- Ga7AlO12 (space group #2), nitrogen incorporated on the oxygen sublattice: ML-r2SCAN with HSE06 band edges (remark: further charges may be stable) trap level E_t − E_v (+1/0) 1.16 eV
- PmScSiO5 (space group C2/c), O vacancy: ML-HSE06 hybrid DFT (remark: further charges may be stable; 4f levels left out) trap level E_t − E_v (+1/0) 4.82 eV
- In2SbSe4 (space group P4/nnc), interstitial H: ML-DD-RSH-CAM (remark: further charges may be stable) trap level E_t − E_v (+1/0) 1.44 eV
- Sr3WO6 (space group R-3), Yb on Sr's site: ML-r2SCAN with HSE06 band edges (remark: further charges may be stable) trap level E_t − E_v (+1/0) 3.48 eV
- Li4UO5 (space group I4/m), Cl on O's site: ML-r2SCAN with HSE06 band edges (remark: further charges may be stable) trap level E_t − E_v (+1/0) 2.57 eV
- NdRhO3 (space group Pnma), Cl on O's site: ML-HSE06 hybrid DFT (remark: further charges may be stable; 4f levels left out) trap level E_t − E_v (+1/0) 1.82 eV
- InSb (space group #186), tin incorporated on the indium sublattice: ML-r2SCAN+rVV10 with HSE06 band edges (remark: further charges may be stable) trap level E_t − E_v (+1/0) 0.36 eV
- CaWO4 (space group #88), fluorine incorporated on the oxygen sublattice: ML-HSE06 hybrid DFT (remark: further charges may be stable) trap level E_t − E_v (+1/0) 4.10 eV
- Ag2PtCl6 (space group #148), silver self-interstitial: ML-DD-RSH-CAM (remark: further charges may be stable) trap level E_t − E_v (+1/0) 2.80 eV
- ZnSiO3 (space group #15), tantalum incorporated on the silicon sublattice: ML-HSE06 hybrid DFT (remark: further charges may be stable) trap level E_t − E_v (+1/0) 4.87 eV
- AgAuO2 (space group P21/c), Zn on Ag's site: ML-HSE06 hybrid DFT (remark: further charges may be stable) trap level E_t − E_v (+1/0) 1.74 eV
- AgScSe2 (space group #141), zirconium incorporated on the scandium sublattice: ML-r2SCAN+rVV10 with HSE06 band edges (remark: further charges may be stable) trap level E_t − E_v (+1/0) 0.96 eV
- Fr3AlH6 (space group #225), aluminum-site vacancy: ML-HSE06 hybrid DFT (remark: further charges may be stable) trap level E_t − E_v (+1/0) 1.92 eV
- Rb2Ag4S3 (space group #12), calcium incorporated on the rubidium sublattice: ML-r2SCAN with HSE06 band edges (remark: further charges may be stable) trap level E_t − E_v (+1/0) 0.86 eV
- Mg2P2Se6 (space group #148), arsenic incorporated on the selenium sublattice: ML-r2SCAN+rVV10 with HSE06 band edges (remark: further charges may be stable) trap level E_t − E_v (+1/0) 0.45 eV
- RhSnS (space group #14), copper in an interstitial position: ML-DD-RSH-CAM (remark: further charges may be stable) trap level E_t − E_v (+1/0) 0.39 eV
- CaTiTeO6 (space group #149), vanadium incorporated on the titanium sublattice: ML-HSE06 hybrid DFT (remark: further charges may be stable) trap level E_t − E_v (+1/0) 1.90 eV
- cubic Mg3N2, phosphorus incorporated on the nitrogen sublattice: ML-DD-RSH-CAM (remark: further charges may be stable) trap level E_t − E_v (+1/0) 0.96 eV
- Zr3SiO8 (space group #121), niobium incorporated on the silicon sublattice: ML-r2SCAN with HSE06 band edges (remark: further charges may be stable) trap level E_t − E_v (+1/0) 4.11 eV
- ScNiSb (space group #216), sulfur incorporated on the antimony sublattice: ML-DD-RSH-CAM (remark: further charges may be stable) trap level E_t − E_v (+1/0) 0.26 eV
- Ca5Sc2As2O13 (space group #146), oxygen self-interstitial: ML-r2SCAN with HSE06 band edges (remark: further charges may be stable) trap level E_t − E_v (+1/0) 1.04 eV
- BiRhS (space group #198), fluorine incorporated on the sulfur sublattice: ML-HSE06 hybrid DFT (remark: further charges may be stable) trap level E_t − E_v (+1/0) 0.90 eV
- AuAsO4 (space group C2/c), Cr on As's site: ML-r2SCAN with HSE06 band edges (remark: further charges may be stable) trap level E_t − E_v (+1/0) 1.48 eV
- beta-FeSi2, iron on the silicon site: ML-HSE06 hybrid DFT (remark: further charges may be stable) trap level E_t − E_v (+1/0) 0.19 eV